ML estimates for known or invented materials (not first-principles results):

compound, symmetry, system, functional, result
palladium gold vanadium fluoride (PdAuVF6), P312, at 300 kelvin, ML-r2SCAN+U, κL (isotopically pure) 1.2 W/m-K
PuB2CN2, P3c1, -, ML-r2SCAN+rVV10, "average lattice thermal conductivity κL at 300 K without isotope scattering (Boltzmann transport equation, r2SCAN) 38 W/m-K"
Ba2CaCuSc2F14, P21/c, at 300 kelvin, ML-r2SCAN+U, κL (isotopically pure) 1.2 W/m-K
bismuth lutetium sulfide (BiLuS3), R3c, at 300 kelvin, ML-DFT (r2SCAN), κL (isotopically pure) 2.0 W/m-K